Within ML-r2SCAN meta-GGA, Cu2ZnSiSe2S2 (C2, no. 5) is found to have a distance to the next valence band of 0.009 eV.